Surrogate-model predictions

| formula | method | remark | work of separation [J/m²] |
|---|---|---|---|
| Pca21 ZrO2(100) on Pbcn CaNb2O6(010) | ML-predicted r2SCAN+rVV10 | - | 2.1 |
| orthorhombic InBr(010)/tetragonal HgCdTe2(100) [zincblende (110)] stack | ML-predicted r2SCAN+rVV10 | - | 0.3 |
| cubic CoSi2(110)/tetragonal In(001) stack | ML-predicted r2SCAN+rVV10 | - | 1.8 |
| P63/mmc Ti2AlN(0001) on P-3m1 Ba5Ta4O15(0001) | ML-predicted r2SCAN+rVV10 | this method failed a lab check: work of separation | 0.6 |
| cubic Pb(100)/orthorhombic Zr3AlN(021) stack | ML-predicted r2SCAN+rVV10 | - | 2.2 |
| tetragonal CuAlSe2(101)/tetragonal ZnGeP2(101) stack | ML-predicted r2SCAN+rVV10 | - | 1.4 |
| cubic LaRh2(110)/hexagonal FeSn(10-10) stack | ML-predicted r2SCAN+rVV10 | - | 2.8 |
| orthorhombic YSi(010)/rhombohedral NaN3(11-20) stack | ML-predicted r2SCAN+rVV10 | this method failed a lab check: work of separation | 0.6 |
| hexagonal Er(0001)/cubic TiNiSn(110) stack | ML-predicted r2SCAN+rVV10 | this method failed a lab check: work of separation | 3.2 |
| cubic Mo(110)/monoclinic Pb2O3(10-1) stack | ML-predicted r2SCAN+rVV10 | this method failed a lab check: work of separation | 4 |
| cubic LaAlO3(110)/cubic KZnF3(100) stack | ML-predicted r2SCAN+rVV10 | - | 1.4 |
| zircon-type ZrSiO4(100) with an Au(001) overlayer | ML-predicted r2SCAN+rVV10 | this method failed a lab check: a work of adhesion's change between two substrates | 0.7 |
| cubic Rh2P(111)/trigonal CaI2(0001) stack | ML-predicted r2SCAN+rVV10 | this method failed a lab check: work of separation | 0.4 |
| scheelite-type LiYF4(101) with a Tl(0001) overlayer | ML-predicted r2SCAN+rVV10 | this method failed a lab check: a work of adhesion's change between two substrates | 0.3 |
| tetragonal CoPt(001)/orthorhombic Ba2ZnAs2(010) stack | ML-predicted r2SCAN+rVV10 | this method failed a lab check: work of separation | 1.7 |
| P42/mnm MoO2(100) on Pmc21 ScAlN2(010) [wurtzite (10-10)] | ML-predicted r2SCAN+rVV10 | this method failed a lab check: work of separation | 2.5 |
| cubic LaBi(100)/cubic ZrRu(100) stack | ML-predicted r2SCAN+rVV10 | - | 3.1 |
| orthorhombic Cu3Ge(001)/orthorhombic In4Se3(100) stack | ML-predicted r2SCAN+rVV10 | this method failed a lab check: work of separation | 1.4 |
| cubic TiTc(111)/cubic LiBr(110) stack | ML-predicted r2SCAN+rVV10 | this method failed a lab check: work of separation | 0.7 |
| I4/m Ti5Te4(110) on P-6m2 TaN(10-10) | ML-predicted r2SCAN+rVV10 | - | 1.2 |
| cubic Ta(100)/hexagonal NiAs(10-10) stack | ML-predicted r2SCAN+rVV10 | - | 3.8 |
| rhombohedral LaCuO3(01-12)/TiSi2(010) [Cmcm] stack | ML-predicted r2SCAN+rVV10 | - | 5.7 |
| tetragonal CrO2(101)/cubic Co(100) stack | ML-predicted r2SCAN+rVV10 | - | 2.7 |
| rhombohedral NaRhO2(10-14)/rhombohedral SnSb2Te4(0001) stack | ML-predicted r2SCAN+rVV10 | - | 0.6 |
| tetragonal Sn(110)/cubic FeCo(110) stack | ML-predicted r2SCAN+rVV10 | - | 2.7 |
| TiAl-terminated antiperovskite-type Ti3AlC(111) with a Sr(111) overlayer | ML-predicted r2SCAN+rVV10 | this method has passed no lab check, and failed one on pairs that react | 1.7 |
| hexagonal Ru(10-10)/cubic SrSe(100) stack | ML-predicted r2SCAN+rVV10 | this method failed a lab check: work of separation | 1.9 |
| cubic Ag(111)/tetragonal AgGaTe2(110) stack | ML-predicted r2SCAN+rVV10 | this method failed a lab check: work of separation | 1 |
| hexagonal NbGe2(0001)/cubic YNi2(111) stack | ML-predicted r2SCAN+rVV10 | - | 3.4 |
| tetragonal Ta5Si3(110)/cubic Pd3Sn(110) stack | ML-predicted r2SCAN+rVV10 | - | 4 |
| hexagonal Lu(10-10)/tetragonal Ag4SiO4(111) stack | ML-predicted r2SCAN+rVV10 | this method failed a lab check: work of separation | 4.3 |
| tugarinovite-type MoO2(100) with a La(111) overlayer | ML-predicted r2SCAN+rVV10 | this method has passed no lab check, and failed one on pairs that react | 2.6 |